Estimated by a model fitted to DFT

compound, method, remark, result
film of FeAl3Si2(110) on Tl(10-11), ML-r²SCAN+rVV10, -, separation work 1.14 J m⁻²
Im-3m V(100) on P63/mmc Ta2GaC(0001), ML-r²SCAN+rVV10, -, separation work 4.58 J m⁻²
film of Cs(100) on YF3(010), ML-r²SCAN+rVV10, this method failed a lab check: work of separation, separation work 0.34 J m⁻²
film of TiRu(110) on CuAl2(211), ML-r²SCAN+rVV10, -, separation work 3.85 J m⁻²
film of tetragonal MoO2(001) on β-W(110), ML-r²SCAN+rVV10, -, separation work 3.52 J m⁻²
Pmmn Cu3Al(100) on P63/mmc RhTe(10-10), ML-r²SCAN+rVV10, -, separation work 1.51 J m⁻²
film of PdAs2(110) on LiPd(10-10), ML-r²SCAN+rVV10, -, separation work 2.25 J m⁻²
P3121 GeO2(10-10) on C2/m NiPS3(001), ML-r²SCAN+rVV10, -, separation work 0.63 J m⁻²
I4/mcm Ba3TiS5(001) on Fd-3m CoAl2O4(110), ML-r²SCAN+rVV10, -, separation work 1.4 J m⁻²
Rh(001) on MoC(10−10) (tungsten carbide structure), ML-r²SCAN+rVV10, "this method has passed no lab check, and failed one on pairs that react", ideal work of separation (W_sep) 5.35 J m⁻²
film of Tl(0001) on VB2(10-12), ML-r²SCAN+rVV10, -, separation work 1.97 J m⁻²
film of Ba2ZnBi2(010) on NaI(100), ML-r²SCAN+rVV10, -, separation work 0.31 J m⁻²
film of Er2O2Se(0001) on InGaO3(0001), ML-r²SCAN+rVV10, -, separation work 1.27 J m⁻²
film of Ni3Ge(100) on Mg2Si(110), ML-r²SCAN+rVV10, this method failed a lab check: work of separation, separation work 3.74 J m⁻²
film of K2UO4(001) on MgO(100), ML-r²SCAN+rVV10, -, separation work 0.53 J m⁻²
film of δ-NbN(100) on Ni3P(100), ML-r²SCAN+rVV10, -, separation work 3.01 J m⁻²
Fd-3m CoCr2O4(100) on Fm-3m SnF3(100), ML-r²SCAN+rVV10, -, separation work 1.46 J m⁻²
film of Pt3Ge2(100) on LaGa2(0001), ML-r²SCAN+rVV10, -, separation work 3.26 J m⁻²
film of Th3N4(01-15) on AlP(110), ML-r²SCAN+rVV10, -, separation work 1.42 J m⁻²
film of SrTl(111) on Ba3V2O8(0001), ML-r²SCAN+rVV10, this method failed a lab check: work of separation, separation work 1.18 J m⁻²
Cu(001) on TaN-ended TaN(11−21) (ε-TaN structure), ML-r²SCAN+rVV10, "this method has passed no lab check, and failed one on pairs that react", ideal work of separation (W_sep) 2.65 J m⁻²
film of ZrMo2(100) on ZrPtGe(100), ML-r²SCAN+rVV10, -, separation work 4.05 J m⁻²
Sb(0001) on CaWO4(001) (scheelite structure), ML-r²SCAN+rVV10, this method failed a lab check: a work of adhesion's change between two substrates, ideal work of separation (W_sep) 0.27 J m⁻²
film of BeSe(110) on RbLuSe2(10-14), ML-r²SCAN+rVV10, -, separation work 0.39 J m⁻²
Fm-3m LaP(100) on Ia-3 AgSbF6(100), ML-r²SCAN+rVV10, -, separation work 1.36 J m⁻²
film of Tm(10-10) on VIr3(111), ML-r²SCAN+rVV10, -, separation work 4.21 J m⁻²
Cu(001) bonded to B-terminated ScB2(11−21) (aluminium diboride structure), ML-r²SCAN+rVV10, "this method has passed no lab check, and failed one on pairs that react", ideal work of separation (W_sep) 3.44 J m⁻²
film of IrGe4(0001) on YRh2(110), ML-r²SCAN+rVV10, -, separation work 3.54 J m⁻²
R-3m PtCoO2(0001) on P63mc Ru7B3(0001), ML-r²SCAN+rVV10, -, separation work 5.62 J m⁻²
film of Ni3B(010) on LiI(100), ML-r²SCAN+rVV10, this method failed a lab check: work of separation, separation work 1.3 J m⁻²
film of HgF2(100) on Cu2CdSiTe4(001), ML-r²SCAN+rVV10, -, separation work 0.65 J m⁻²
film of MgPSe3(0001) on Ge(111), ML-r²SCAN+rVV10, -, separation work 0.36 J m⁻²